Estimates from a network trained on simulations

ML-DFT-r2SCAN gives RuIrB (Pnma) a shear modulus of 123 GPa.
ML-r2SCAN+U gives Sr2LaCoPO7 (Cm) a shear modulus of 51 GPa.
ML-DFT-r2SCAN gives LiP3 (I4/mcm) a shear modulus of 18.6 GPa.
ML-r2SCAN+rVV10 predicts that C14H18F6V2O2 (P-1) has a shear modulus of 7.9 GPa.
ML-DFT-r2SCAN gives WSn2K2O8 (P1) a shear modulus of 29.8 GPa.
ML-DFT-r2SCAN predicts that PdV2 (P4/nmm) has a shear modulus of 56 GPa.
ML-DFT-r2SCAN gives SrPu2 (P6/mmm) a shear modulus of 17.8 GPa.
ML-r2SCAN+rVV10 gives Ca2P2Se6 (P21/c) a shear modulus of 18.5 GPa.
ML-DFT-r2SCAN gives In5TlS8 (Cm) a shear modulus of 17.5 GPa.
ML-DFT-r2SCAN gives PdRhRuTa (Pmmm) a shear modulus of 150 GPa.
ML-DFT-r2SCAN predicts that WRe2ScC3 (Pnma) has a shear modulus of 182 GPa.
ML-DFT-r2SCAN gives Ti5Cs4O12 (P-3) a shear modulus of 22.1 GPa.
ML-DFT-r2SCAN gives ScCa2Te3 (P-3m1) a shear modulus of 29.8 GPa.
ML-DFT-r2SCAN gives Mg3AgLa2 (P2/m) a shear modulus of 18.3 GPa.
ML-DFT-r2SCAN gives Li2C2O4·8H2O (P-1) a shear modulus of 11.3 GPa.
ML-DFT-r2SCAN predicts that Zr3MgP4 (I4/mmm) has a shear modulus of 81 GPa.